Estimates for ideal, clean interfaces

Fm-3m Pt(111) on Pm-3m VIr3(110) | ML-predicted r2SCAN+rVV10 | ideal work of separation 4.69 J/m²